# Estimates from a network trained on simulations for materials that may not exist

We ran ML-r2SCAN on a neutral vanadium vacancy (Vac_{V}) in SrVSi (space group Pna2₁, orthorhombic) (under vanadium-rich conditions) and found that its E_form is 1.7 eV. When Fe/Ga site exchange in MgFe₆Ga₆ (space group Immm, orthorhombic) (charge: 0) is calculated with ML-r2SCAN, the energy required to interchange two atoms on nearby lattice sites is 0.9 eV. We ran ML-r2SCAN on In₂AsP(001) with a Zr₂Si overlayer and found that its γ_int is -0.2 J/m^2. When the BaZrO₃/Ca₀.₅Ba₀.₅ZrO₃ heterojunction, strained to SrZrO₃ (001) is calculated with an ML model of a dielectric-dependent hybrid + spin-orbit coupling (remark: this method failed a lab check), the valence band offset ΔEv (positive if lower in Ba₀.₅Ca₀.₅ZrO₃) is 0.1 eV. We ran ML-r2SCAN on diamond(111) with a La₃S₄ overlayer and found that its γ_int is 3.5 J/m^2. We ran ML-r2SCAN on La₆In₅Sn (space group Cmmm, orthorhombic) and found that its compression modulus is 51 GPa. When SrY₂Sn₂ (space group P4/mbm, tetragonal) is calculated with ML-r2SCAN, the compression modulus is 54 GPa. We ran ML-r2SCAN+rVV10 on rhombohedral RbNdSe₂(0001) on top of tetragonal Ga₂Te₅(100) (remark: this method failed a lab check) and found that its work of separation per unit area is 0.3 J/m^2.